In place of calculations or measurements, all entries below give a machine-learned model's estimate of what the named method would yield. Some random noise has been added.

At the ML-estimated HSE06 level, the binding energy (cost of moving the two defects far apart, all species neutral) for a single Y vacancy immediately neighbouring Pt occupying one Y site in bixbyite Y2O3 is 1.3 eV.
With the ML-estimated HSE06 functional, the binding energy (separated minus paired, all defects neutral) for the 1NN complex of substitutional La on the Ga site with Mo at an interstitial site in zinc-blende GaP works out to 0.9 eV.
Going by ML-estimated HSE06, the binding energy (cost of moving the two defects far apart, all species neutral) for an extra Ti atom between lattice sites immediately neighbouring Sb occupying one S site in MoS2 (P63/mmc) should be 0.8 eV.
For Fe substituting for Sr as a nearest neighbour of the B_i defect in SrTiO3, the pair dissociation energy (energy needed to split the neutral pair into isolated neutral defects) expected from ML-estimated HSE06 is about 1.9 eV.
The ML-estimated HSE06 number for the pair binding energy (energy of the isolated neutral defects minus that of the neutral pair) of a pair of adjacent defects in GeO2 (P42/mnm) comprising the Cl interstitial and the O_i defect is 1.21 eV.
Within the ML-estimated HSE06 approximation, the neutral binding energy (referenced to the two isolated neutral defects, positive if pairing is favoured) for the first-neighbour pair formed by Ni at a site normally held by W and one Sc atom in an interstitial position in WSe2 (P63/mmc) takes the value 2.8 eV.
The ML-estimated HSE06 result for the association energy (energy released on pairing, with all species neutral) of the 1NN complex of interstitial Cu with Sr substituting for Ce in CeO2 (Fm-3m) is 3.1 eV.
Checked the ML-estimated HSE06 pair binding energy for the first-neighbour pair formed by the Cu_i defect and the Si_Ti substitutional defect in SrTiO3 (I4/mcm) (remark: all defects neutral) and got 0.73 eV.
If you need the defect-pair binding energy (all species neutral, positive for attraction) for the Te_S substitutional defect directly beside substitutional Cd on the W site in bulk 2H-WS2, ML-estimated HSE06 gives about 0.1 eV.
In the case of C substituting for Se next to one Zn atom adsorbed on the sheet in monolayer MoSe2, the neutral binding energy (referenced to the two isolated neutral defects, positive if pairing is favoured) from ML-estimated HSE06 is 2.7 eV.
